Estimates, from a fitted model

Table. ML-estimated electron effective mass m_e* [m₀].
Cd₃Sn₀.₀₁P₁.₉₉ 0.059
CdIn₂S₀.₆Se₃.₄ 0.141
I₂O₇ 0.74
SrSm₂Sn₃O₁₀ 0.365